Surrogate-model predictions for known or invented materials.

At the ML-r²SCAN level, HfRuC in No. 12 shows a resistivity times mean free path along worst axis of 37.5 ×10⁻¹⁶ Ω m². At the ML-r²SCAN level, ScAl4VGe2 in P-62m shows a resistivity times mean free path along worst axis of 42.2 ×10⁻¹⁶ Ω m². According to ML-r²SCAN, Mg5Ag2Ge2 in C2/m has a resistivity times mean free path along worst axis of 27.4 ×10⁻¹⁶ Ω m². At the ML-r²SCAN level, Co2HoAl in No. 123 shows a resistivity times mean free path along worst axis of 47.3 ×10⁻¹⁶ Ω m². According to ML-r2SCAN+U, Sr3Zn2CrO9 in P-3m1 has a resistivity times mean free path along worst axis of 51 ×10⁻¹⁶ Ω m². According to ML-r²SCAN, La6Zn9Si4Ge8Au3 in No. 5 has a resistivity times mean free path along worst axis of 99 ×10⁻¹⁶ Ω m². According to ML-r²SCAN, Ca6Fe3Al in No. 11 has a resistivity times mean free path along worst axis of 80 ×10⁻¹⁶ Ω m². At the ML-r²SCAN level, Sc4Ni3 in C2/m shows a resistivity times mean free path along worst axis of 26.2 ×10⁻¹⁶ Ω m². At the ML-r²SCAN level, Ti6IrFe2 in P-62m shows a resistivity times mean free path along worst axis of 25.0 ×10⁻¹⁶ Ω m². At the ML-r2SCAN+rVV10 level, Ag2MnTe3 in No. 11 shows a resistivity times mean free path along worst axis of 55 ×10⁻¹⁶ Ω m². According to ML-r²SCAN, SrNdCu4 in No. 12 has a resistivity times mean free path along worst axis of 21.7 ×10⁻¹⁶ Ω m². According to ML-r²SCAN, Nd2BAsRu4 in No. 63 has a resistivity times mean free path along worst axis of 36.3 ×10⁻¹⁶ Ω m².